amorphous Si61Ta28Y11 oxynitride with 18% N | an ML model of a learned potential | volumetric mass density: 4.27 g cm⁻³
TiIr₃ (100)/Ba₂PbO₄ (001) | ML-r2SCAN+rVV10 with HSE06 band edges (remark: this method failed a lab check) | Schottky barrier Φn: -0.32 eV